Calculated results with some random noise added

rutile SnO2 in P42/mnm, Ga on Sn's site next to In on Sn's site
functional: approximate HSE06
remark: the host may rearrange around Ga_Sn–In_Sn(0)
pair binding energy (energy released on pairing) for Ga(Sn)× + In(Sn)× ⇌ (Ga(Sn)–In(Sn))×: 0.51 eV

4H-silicon carbide, F–Ti complex (F(C)–Ti(Si))
functional: approximate HSE06
pair binding energy (energy released on pairing) for F(C)× + Ti(Si)′ ⇌ (F(C)–Ti(Si))′: 2.21 eV

monoclinic hafnium dioxide in P2_1/c, #14, S–F complex (S(O)–F(i))
functional: approximate HSE06
remark: S_O–F_i can rearrange into a lower defect; the host may rearrange around F_i(0); F_i can rearrange into a lower defect
pair binding energy (energy released on pairing) for neutral defects: 1.16 eV

alpha-aluminium oxide in R-3c, #167, Y–Zr complex (Y(Al)–Zr(Al))
functional: approximate HSE06
pair binding energy (energy released on pairing) for Y(Al)× + Zr(Al)• ⇌ (Y(Al)–Zr(Al))•: 0.08 eV